# Machine-learning estimates for materials that may not exist

ML-r²SCAN with HSE06 band edges run on Er5Ga3 on GaP(001) (remark: this method failed a lab check; 4f levels left out) finished: electron barrier = 0.8 eV
ML-r²SCAN with HSE06 band edges run on PdSn/Si(110) Schottky junction (remark: this method failed a lab check) finished: electron barrier = 0.6 eV
ML-r²SCAN with HSE06 band edges run on NbB/ZnO(101̄0) Schottky junction (remark: this method failed a lab check) finished: electron barrier = 0.0 eV
ML-r²SCAN with HSE06 band edges run on PdIn on ZnO(0001) (remark: this method failed a lab check) finished: electron barrier = -0.1 eV